Surrogate-model predictions

Compound  System  Theory  Remark  Transition level below conduction band (0/-1) [eV]
ferroelectric orthorhombic hafnium dioxide  substitutional iron impurity at the hafnium site next to a substitutional zirconium impurity at the hafnium site  ML-estimated DFT-HSE06  shallow levels aren't counted  4.74